Surrogate-model predictions

estimated r²SCAN+rVV10 run on ZrIr3 (111) on a BiGaO3 (010) substrate (remark: this method failed a lab check: work of separation) finished: W_sep = 1.2 J/m2
estimated r²SCAN+rVV10 run on Yb (111) on a W5Si3 (110) substrate finished: W_sep = 2.7 J/m2
estimated r²SCAN+rVV10 run on B-ended CuAl2-type Mo2B (001) covered by Ir (001) (remark: this method has passed no lab check, and failed one on pairs that react) finished: W_sep = 5.5 J/m2
estimated r²SCAN+rVV10 run on NbB2 (0001) on a Co2FeAl (111) substrate finished: W_sep = 5.3 J/m2
estimated r²SCAN+rVV10 run on P-3m1 Ta2C(01-11) on P-3m1 SrMg2Sb2(0001) (remark: this method failed a lab check: work of separation) finished: W_sep = 1.6 J/m2
estimated r²SCAN+rVV10 run on Nb3B4 (001) on a Rb2P3 (111) substrate (remark: this method failed a lab check: work of separation) finished: W_sep = 1.7 J/m2
estimated r²SCAN+rVV10 run on BaAgP (10-10) on a SnF3 (100) substrate finished: W_sep = 0.9 J/m2
estimated r²SCAN+rVV10 run on ZrH2 (112) on a Co2MnSi (110) substrate finished: W_sep = 2.8 J/m2
estimated r²SCAN+rVV10 run on Al (110) on a BaSiF6 (10-10) substrate (remark: this method failed a lab check: work of separation) finished: W_sep = 0.2 J/m2
estimated r²SCAN+rVV10 run on ScPd3 (110) on a Co2B (211) substrate finished: W_sep = 3.4 J/m2
estimated r²SCAN+rVV10 run on N-ended antiperovskite-type Ti3AlN (111) covered by Y (0001) (remark: this method has passed no lab check, and failed one on pairs that react) finished: W_sep = 3.1 J/m2
estimated r²SCAN+rVV10 run on WB (001) on a CuSe2 (101) substrate finished: W_sep = 1.9 J/m2
estimated r²SCAN+rVV10 run on P63/mmc Zn(0001) on P-3m1 CaZn2P2(0001) (remark: this method failed a lab check: work of separation) finished: W_sep = 0.9 J/m2
estimated r²SCAN+rVV10 run on CoSi (100) on a ZrIr3 (100) substrate finished: W_sep = 4.6 J/m2
estimated r²SCAN+rVV10 run on Mo3Ga (110) on an Os (0001) substrate finished: W_sep = 5.2 J/m2
estimated r²SCAN+rVV10 run on NdSb (100) on a WS2 (0001) substrate (remark: this method failed a lab check: work of separation) finished: W_sep = 0.4 J/m2
estimated r²SCAN+rVV10 run on La2BiO2 (101) on a TiSi2 (111) (Fddd) substrate finished: W_sep = 1.2 J/m2
estimated r²SCAN+rVV10 run on CoPt (001) on a PtTe2 (0001) substrate finished: W_sep = 1.9 J/m2
estimated r²SCAN+rVV10 run on ZrNi3 (0001) on a NbGa3 (001) substrate finished: W_sep = 3.5 J/m2
estimated r²SCAN+rVV10 run on I4/mmm ZrAl3(001) on Fddd TiSi2(111) finished: W_sep = 2.4 J/m2
estimated r²SCAN+rVV10 run on BP (110) on a ThNiSn (110) substrate finished: W_sep = 2.3 J/m2
estimated r²SCAN+rVV10 run on Fm-3m ScS(100) on I-42d SiO2(100) (remark: this method failed a lab check: work of separation) finished: W_sep = 1.9 J/m2
estimated r²SCAN+rVV10 run on P21/m TaSe3(001) on Cc Cu2GeSe3(010) (remark: this method failed a lab check: work of separation) finished: W_sep = 0.3 J/m2
estimated r²SCAN+rVV10 run on Ba2SnO4 (001) on a LiCl (100) substrate finished: W_sep = 0.4 J/m2
estimated r²SCAN+rVV10 run on P4/mmm MnGa(001) on Fm-3m NiSi2(111) finished: W_sep = 3.2 J/m2
estimated r²SCAN+rVV10 run on MnF2 (101) on a hexagonal Si3N4 (10-10) substrate finished: W_sep = 1.7 J/m2
estimated r²SCAN+rVV10 run on YAg (111) on a Na3Sb (0001) substrate (remark: this method failed a lab check: work of separation) finished: W_sep = 1.3 J/m2
estimated r²SCAN+rVV10 run on SrHg (110) on a CdF2 (110) substrate (remark: this method failed a lab check: work of separation) finished: W_sep = 2 J/m2
estimated r²SCAN+rVV10 run on NiB (010) on an YbIn (100) substrate finished: W_sep = 2.5 J/m2
estimated r²SCAN+rVV10 run on YTaO4 (010) on a BaMoO4 (101) substrate finished: W_sep = 0.7 J/m2
estimated r²SCAN+rVV10 run on Pm-3m YAg(110) on F-43m InAs(100) (remark: this method failed a lab check: work of separation) finished: W_sep = 1.9 J/m2
estimated r²SCAN+rVV10 run on Ru(0001) on Sr2TiO4(001) (K2NiF4 structure) (remark: this method failed a lab check: a work of adhesion's change between two substrates) finished: W_sep = 1 J/m2